Estimated by a model fitted to DFT

With surrogate HSE06, we obtain for the Lu_In-Mg_In complex in bixbyite In2O3 (Ia-3) a binding energy (positive if they attract) (Lu_In(0) + Mg_In(+1) → Lu_In–Mg_In(+1)) of 0.2 eV.
Calculations on the Al_Cd-I_Te complex in zinc-blende CdTe with ML-predicted HSE06 yield a pair binding energy at total charge +2 of -0.35 eV.
With surrogate HSE06, we obtain for substitutional manganese on the zinc sublattice next to an extra, interstitial zinc atom in wurtzite ZnO a neutral binding energy of 1.11 eV.
With ML-estimated HSE06, we obtain for the Ba_Ti-La_Ti pair in rutile TiO2 (P42/mnm) a binding energy (positive if they attract) (Ba_Ti(-2) + La_Ti(-1) → Ba_Ti–La_Ti(-3)) of 0.01 eV.
Calculations on an Ag_Ga substitution next to B at a Ga site in wurtzite GaN with estimated HSE06 yield a binding energy (positive if they attract) (Ag_Ga(+1) + B_Ga(0) → Ag_Ga–B_Ga(+1)) of 0.59 eV.
Calculations on the first-neighbour pair formed by Pt on the C sublattice and the Mn-on-C substitution in 4H-SiC (P63mc) with surrogate HSE06 yield a charge-conserving binding energy for Mn_C(+1) + Pt_C(0) → Mn_C–Pt_C(+1) of 1.13 eV.
With ML-estimated HSE06, we obtain for the Re_Mo-Li_i pair in bulk 2H-MoS2 a complex binding energy, Re_Mo(0) + Li_i(+1) + e⁻ → Re_Mo–Li_i(0) of -0.05 eV.
With estimated HSE06, we obtain for the Re_Ga-V_As pair in zinc-blende GaAs a binding energy of the complex formed via Re_Ga(-1) + v_As(-1) → Re_Ga–v_As(-2) of 0.96 eV.
With ML-HSE06, we obtain for the 1NN complex of Zn occupying one Ge site with one Te atom in place of a host Ge atom in Ge-I a binding energy (positive if they attract) (between neutral defects) of 2.95 eV.
With ML-predicted HSE06, we obtain for a complex of a Fe_Ga substitution and interstitial F in β-Ga2O3 a binding energy for Fe_Ga(0) + F_i(0) → Fe_Ga–F_i(0) of 0.28 eV.
With ML-predicted HSE06, we obtain for B on Si's site next to vanadium (V, which isn't a vacancy) on Si's site in diamond cubic Si (Fd-3m) an E$_{bind}$ (> 0 is attractive) for neutral pair from neutral constituents of 1.11 eV.
Calculations on the Sb-on-Ge substitution paired with Co at an interstitial site at nearest-neighbour distance in rutile GeO2 with surrogate HSE06 yield a defect-pair binding energy for Sb_Ge(+1) + Co_i(+1) + e⁻ → Sb_Ge–Co_i(+1) of -0.26 eV.
Calculations on the 1NN complex of the Y-on-Ga substitution with the Cu interstitial in zinc-blende GaP with ML-predicted HSE06 yield a complex binding energy for total charge -1 of 0.3 eV.
With estimated HSE06, we obtain for Cd at a site normally held by Ga adjacent to an interstitial K atom in InGaZnO4 (P2/m) (an ordered alloy) a binding energy (positive if they attract) (Cd_Ga(0) + K_i(+1) → Cd_Ga–K_i(+1)) of 0.19 eV.
Calculations on the nearest-neighbour pair of Y at a site normally held by In and an interstitial Mn atom in CuAu-I ordered InGaAs2 (an ordered alloy) with ML-predicted HSE06 yield a complex binding energy with E_F at the valence band's top of 0.17 eV.
Calculations on Be on B's site next to Fe on B's site in bulk hexagonal BN with ML-predicted HSE06 yield a pair binding energy for a Fermi level at the valence band's top of 1.03 eV.
Calculations on interstitial O beside substitutional Ba on the Si sublattice in α-quartz SiO2 (P3221) with ML-HSE06 yield a stabilization energy of the pair in Ba_Si(-1) + O_i(0) → Ba_Si–O_i(-1) of 2.34 eV.
Calculations on substitutional P on the Si site with As on the N sublattice as its nearest neighbour in β-Si3N4 with surrogate HSE06 yield an equilibrium binding energy at mid-gap of 0.67 eV.
With estimated HSE06, we obtain for the K_Si-V_Si complex in zircon-type ZrSiO4 a neutral-state association energy of 3.02 eV.
Calculations on a single Si atom replacing Al in the first coordination shell of one Sn atom in place of a host Al atom in corundum (Al2O3) with surrogate HSE06 yield a complex binding energy for total charge -2 of 1 eV.
Calculations on a complex of arsenic replacing a gallium atom and a carbon interstitial in zinc-blende GaSb with ML-estimated HSE06 yield a binding energy associated with As_Ga(+2) + C_i(0) → As_Ga–C_i(+2) of 0.49 eV.
With ML-predicted HSE06, we obtain for an interstitial Be atom next to S substituting for N in wurtzite AlN (P63mc) a binding energy when E_F lies at mid-gap of -1.17 eV.
Calculations on the Y-on-Zr substitution and interstitial Li side by side in monoclinic ZrO2 with ML-estimated HSE06 yield a binding energy (positive if they attract) (Fermi level at mid-gap) of 0.29 eV.
With ML-estimated HSE06, we obtain for a nitrogen atom at an interstitial site beside yttrium at a hafnium site in monoclinic HfO2 an energy released by the reaction Y_Hf(-1) + N_i(+2) → Y_Hf–N_i(+1) of 0.77 eV.
With surrogate HSE06, we obtain for one Sb atom in place of a host Si atom immediately neighbouring an empty N lattice site in sinoite (Si2N2O) a fixed-charge binding energy for Sb_Si(+1) + v_N(+1) → Sb_Si–v_N(+2) of 0.89 eV.
With surrogate HSE06, we obtain for the Mo_W substitutional defect with the Re_W substitutional defect as its nearest neighbour in bulk 2H-WS2 a pair binding energy (Mo_W(0) + Re_W(-1) → Mo_W–Re_W(-1)) of -0.15 eV.
With estimated HSE06, we obtain for the Ga_Si-Zr_Si complex in hafnon, HfSiO4 a binding energy (positive if they attract) (Ga_Si(-1) + Zr_Si(0) → Ga_Si–Zr_Si(-1)) of 0 eV.
With surrogate HSE06, we obtain for a B atom occupying a C site next to a Cl atom occupying a C site in diamond (C) a binding energy with the Fermi level at the valence band's top of 4.09 eV.
Calculations on C on Sn's site next to Se on O's site in rutile SnO2 with ML-HSE06 yield a charge-neutral pair binding energy of 1.49 eV.
With estimated HSE06, we obtain for substitutional P on the Si sublattice paired with a N_i interstitial in zinc-blende SiGe (an ordered alloy) an association energy for P_Si(+1) + N_i(0) → P_Si–N_i(+1) of 0.26 eV.
With ML-estimated HSE06, we obtain for one Si atom in place of a host In atom adjacent to C on the In sublattice in zinc-blende InP an energy lowering upon pairing, C_In(+1) + Si_In(+1) → C_In–Si_In(+2) of -0.07 eV.